Q: What does ML-r2SCAN+U give for La2MnSbO7 (Imma)?
A: The effective mass of a hole (m*h) is 1.57 m0.

Q: What does ML-r2SCAN+rVV10 give for C12H12Br2N8 (C2/c)?
A: The effective mass of a hole (m*h) is 6.4 m0.

Q: What does ML-r2SCAN meta-GGA give for CsCdPdF5 (Imma)?
A: The effective mass of a hole (m*h) is 1.23 m0.

Q: What does ML-r2SCAN+U give for YWO4 (P2/c)?
A: The effective mass of a hole (m*h) is 5.0 m0.

Q: What does ML-r2SCAN meta-GGA give for Ba2SrMgTa2O9 (P3m1)?
A: The effective mass of a hole (m*h) is 2.43 m0.

Q: What does ML-r2SCAN meta-GGA give for PbTbPO5 (C2/m)?
A: The effective mass of a hole (m*h) is 2.33 m0.

Q: What does ML-r2SCAN+U give for NpTi2Tl2F14 (Imm2)?
A: The effective mass of a hole (m*h) is 37 m0.

Task: estimate the ML-r2SCAN+rVV10 result for BiAlTe3 (P2_1/m).
Answer: effective mass of a hole (m*h) 0.67 m0

Task: estimate the ML-r2SCAN meta-GGA result for BaZnH4 (I4_1/amd).
Answer: effective mass of a hole (m*h) 0.89 m0

Q: What does ML-r2SCAN+U give for MgCoO3 (P1)?
A: The effective mass of a hole (m*h) is 5.8 m0.

Task: estimate the ML-r2SCAN meta-GGA result for CaCr2F12 (P-1).
Answer: effective mass of a hole (m*h) 22.0 m0

Q: What does ML-r2SCAN+U give for SrV2O5 (Pmmn)?
A: The effective mass of a hole (m*h) is 8.0 m0.